At the ML-r2SCAN level, Au2InSn3 (space group Ibam) shows a Drude plasma energy ħΩ_p of 5.4 eV.
At the ML-r2SCAN+rVV10 level, MgInBi2 (space group P4/mmm) shows a Drude plasma energy ħΩ_p of 7.6 eV.
According to ML-r2SCAN, Hf4Ru3Co (space group I4/mmm) has a Drude plasma energy ħΩ_p of 3.7 eV.
According to ML-r2SCAN, La2 Si25 Y3 Zn3 (space group No. 47) has a Drude plasma energy ħΩ_p of 3.3 eV.
According to ML-r2SCAN, Co1 Pt1 Zn3 (space group No. 15) has a Drude plasma energy ħΩ_p of 4.0 eV.
According to ML-r2SCAN, Ru2MnSn (space group Cmcm) has a Drude plasma energy ħΩ_p of 3.1 eV.
According to ML-r2SCAN, Hf1 Ru3 Ta2 (space group No. 123) has a Drude plasma energy ħΩ_p of 4.5 eV.
According to ML-r2SCAN, Ba5 I4 K1 (space group No. 87) has a plasma energy ħω_p (r2SCAN) of 2.1 eV.
At the ML-r2SCAN level, Ag6 Ga3 Mg2 Pt2 (space group No. 12) shows a Drude plasma energy ħΩ_p of 5.8 eV.
According to ML-r2SCAN, Fe3 Ir1 Ni4 (space group No. 12) has a Drude plasma energy ħΩ_p of 5.0 eV.
At the ML-r2SCAN level, Ga6 La2 Ni1 (space group No. 225) shows a Drude plasma energy ħΩ_p of 4.0 eV.
At the ML-r2SCAN level, Al2 Fe3 Ti3 (space group No. 62) shows a Drude plasma energy ħΩ_p of 2.0 eV.
At the ML-r2SCAN level, Fe9 La1 Mn2 (space group No. 166) shows a Drude plasma energy ħΩ_p of 3.0 eV.
At the ML-r2SCAN level, La2Pt4Al3B (space group P-4m2) shows a Drude plasma energy ħΩ_p of 3.9 eV.
According to ML-r2SCAN, Al2 Ga3 Hf1 (space group No. 65) has a Drude plasma energy ħΩ_p of 5.7 eV.
At the ML-r2SCAN level, Mg6PtGe (space group R-3m) shows a Drude plasma energy ħΩ_p of 5.1 eV.
According to ML-r2SCAN, AlNi5Cu2 (space group Pbam) has a Drude plasma energy ħΩ_p of 4.1 eV.
At the ML-r2SCAN+rVV10 level, Ba7AgBi2O2 (space group I4/mmm) shows a Drude plasma energy ħΩ_p of 1.7 eV.
According to ML-r2SCAN, Sr7Zn2Ni2Ge6Ir8 (space group P-4m2) has a Drude plasma energy ħΩ_p of 2.6 eV.
According to ML-r2SCAN, B2 Co3 Lu1 (space group No. 191) has a Drude plasma energy ħΩ_p of 3.6 eV.
At the ML-r2SCAN level, Ca2HfTiIr6Pd6 (space group Pmmm) shows a Drude plasma energy ħΩ_p of 4.2 eV.
At the ML-r2SCAN level, Cr1 Pt10 Y1 (space group No. 47) shows a Drude plasma energy ħΩ_p of 4.4 eV.
According to ML-r2SCAN+rVV10, As1 Hf2 Se2 (space group No. 166) has a Drude plasma energy ħΩ_p of 3.7 eV.
At the ML-r2SCAN level, Ge1 Ni28 S3 (space group No. 187) shows a Drude plasma energy ħΩ_p of 2.6 eV.
According to ML-r2SCAN, HfNb4Ir5 (space group Cmmm) has a Drude plasma energy ħΩ_p of 6.2 eV.
According to ML-r2SCAN, Au1 Co1 Zr4 (space group No. 123) has a Drude plasma energy ħΩ_p of 3.4 eV.
According to ML-r2SCAN, C1 In4 Pd2 (space group No. 62) has a Drude plasma energy ħΩ_p of 4.3 eV.
According to ML-r2SCAN, Ca2 Cu2 Si1 (space group No. 71) has a Drude plasma energy ħΩ_p of 3.2 eV.
According to ML-r2SCAN, Y3Mg7Ga4 (space group Pnma) has a Drude plasma energy ħΩ_p of 2.4 eV.
According to ML-r2SCAN, Cu1 S8 Y4 (space group No. 1) has a Drude plasma energy ħΩ_p of 1.5 eV.
At the ML-r2SCAN level, Au1 Ga4 Ni4 Pt7 Sr4 (space group No. 160) shows a Drude plasma energy ħΩ_p of 2.8 eV.
At the ML-r2SCAN level, Al2 Co6 La13 Mg1 Si2 (space group No. 44) shows a Drude plasma energy ħΩ_p of 1.5 eV.